Estimates from a network trained on simulations for possibly hypothetical materials:

* Pd₆Mg₅As(011) [Pmc2₁]: ML-r²SCAN work function Φ 4.05 eV
* Zn₄Au₃Rb₃(1-10) [P1]: ML-r²SCAN work function Φ 2.62 eV
* Hf₃GeO(061) [Cmcm]: ML-r²SCAN work function Φ 3.74 eV
* IrNiZr₂(010) [Amm2]: ML-r²SCAN work function Φ 3.89 eV